These calculated values have been blurred a little, so none is exact.

Question: For the Al0.0625Ga0.9375As0.1875Sb0.8125/InAs heterojunction (substrate: GaSb(001)), what is the valence-band offset (Al0.0625Ga0.9375As0.1875Sb0.8125 minus InAs) in approximate HSE06 with spin–orbit coupling? Answer: 0.61 eV.
We consider MgO2H2(0001) grown on Bi2OS2(001), for which the approximate r2SCAN+rVV10 with HSE06 band edges valence-band offset (MgO2H2 minus Bi2OS2) is -0.8 eV.
Here the barrier height Φ_Bp for 1L-HfSe2 in contact with TiC(100) (remark: this method failed a lab check: a barrier's change between two contacts, against spectra) is given by approximate r2SCAN+rVV10 with HSE06 band edges as about 0.6 eV.
The entry for the Mg_Al-H_i complex in wurtzite aluminum nitride records the approximate DFT-HSE06 (+/0) donor level above the valence band as 0.48 eV.
For the Ge_Al-Si_Al complex in corundum (alumina), the binding energy of the complex (positive if bound) for neutral pair from neutral constituents at the approximate DFT-HSE06 level of theory is 2.70 eV.
The approximate DFT-r2SCAN data give the energy of segregation to the interface from within Si0.75Ge0.25 for the Na interstitial at the interface between the Si layer and the underlying Si0.75Ge0.25(001) (1.66 × 10¹⁴ atoms per square centimeter) (remark: the alloy is an ordered stand-in) as about 0.1 eV.
The approximate r2SCAN+rVV10 with HSE06 band edges number for the valence-band offset (phosphorene minus SnO) of SnO on phosphorene (remark: this method failed a lab check: barrier for holes) is about 1.00 eV.
For a system consisting of S migration by the vacancy mechanism in GaAs (F-43m, zinc-blende, on As's site, paired with a vacancy of As, charge +2) (remark: The guest and the vacancy have formal charges of one sign, so they may repel, and be kept together only by the definition), the approximate DFT-HSE06 barrier to long-range migration in three dimensions is 2.6 eV.
